Ge3BiP3 (Pnma)
functional: ML-HSE06
enthalpy of formation: 0.06 eV atom⁻¹

HgHPdF (P2_1/m)
functional: ML-HSE06+D3
enthalpy of formation: -0.66 eV atom⁻¹

La4PdAgAu2 (R-3m)
functional: ML-r2SCAN
enthalpy of formation: -0.68 eV atom⁻¹

CoPdP (P4/nmm)
functional: ML-r2SCAN
enthalpy of formation: -0.54 eV atom⁻¹

La6V3Ni4Sb9 (Immm)
functional: ML-r2SCAN+rVV10
enthalpy of formation: -0.89 eV atom⁻¹

LiAsCs (P-1)
functional: ML-r2SCAN+rVV10
enthalpy of formation: -0.65 eV atom⁻¹

Nb2In2Sn3O7 (Pmmn)
functional: ML-r2SCAN
enthalpy of formation: -1.82 eV atom⁻¹

CaZnAlSbO6 (P4_2/n)
functional: ML-r2SCAN+U
enthalpy of formation: -2.48 eV atom⁻¹

PrScHf (P-62m)
functional: ML-r2SCAN
enthalpy of formation: 0.11 eV atom⁻¹

InGa3Pd5Au11 (P3)
functional: ML-r2SCAN
enthalpy of formation: -0.24 eV atom⁻¹

ordered W0.8Mo0.2Cr (P4/mmm)
functional: ML-r2SCAN
enthalpy of formation: 0.19 eV atom⁻¹

RbBe4SiP4 (Cm)
functional: ML-LAK
enthalpy of formation: -0.36 eV atom⁻¹

Ra2Na3BiB4O11 (P2_1/c)
functional: ML-PBEsol
enthalpy of formation: -2.34 eV atom⁻¹

CdMg31O32 (Fmm2)
functional: ML-r2SCAN
enthalpy of formation: -2.88 eV atom⁻¹

Ti2TaNb (P4/mmm)
functional: ML-r2SCAN
enthalpy of formation: 0.09 eV atom⁻¹

Ge6Sb2S3 (P42_12)
functional: ML-r2SCAN+rVV10
enthalpy of formation: -0.09 eV atom⁻¹